Within ML-r2SCAN+rVV10, orthorhombic C6H7BrO4 in Ccc2 is found to have a G of 6 GPa.

Zr0.41Ti0.25Hf0.22Te0.12O2 glass was studied in ML-r2SCAN+rVV10 (remark: a learned potential made the glass), where its material density equals 6.0 g cm⁻³.

Within ML-PBEsol+U, monoclinic CaLa2RhO6 in P2_1/c (remark: without LO-TO splitting) is found to have a highest Γ-point phonon frequency of 639 cm⁻¹.

the monoclinic Ag2ZnSiTe4(010) surface in Pc was studied in ML-r2SCAN meta-GGA, where its E_vac − E_VBM equals 5.3 eV.